Hf4CN2 (C2/m) | ML-r2SCAN | visible light transmittance of a 10 nm film 33 %
Pt2AuMn (P4/mmm) | ML-r2SCAN | visible light transmittance of a 10 nm film 16 %
SnFeRa2O6 (P4/mmm) | ML-r2SCAN+U | visible light transmittance of a 10 nm film 79 %
ScSn2Bi3 (P4/nmm) | ML-r2SCAN+rVV10 | visible light transmittance of a 10 nm film 15 %
Ni6Mg2B (Fm-3m) | ML-r2SCAN | visible light transmittance of a 10 nm film 30 %
PtRhPdTa (I4/mmm) | ML-r2SCAN | visible light transmittance of a 10 nm film 15 %
Ga2ZnSc3 (Cmcm) | ML-r2SCAN | visible light transmittance of a 10 nm film 24 %
RhLaSb (P63/mmc) | ML-r2SCAN+rVV10 | visible light transmittance of a 10 nm film 39 %
Sn5CrHf (P4/mmm) | ML-r2SCAN | visible light transmittance of a 10 nm film 17 %
Al5Ni6Ti (Immm) | ML-r2SCAN | visible light transmittance of a 10 nm film 26 %
Pt12Pd12SnMg6Y (P4/mmm) | ML-r2SCAN | visible light transmittance of a 10 nm film 22 %
Pd12FeIn8Al2Mg2 (P-4) | ML-r2SCAN | visible light transmittance of a 10 nm film 39 %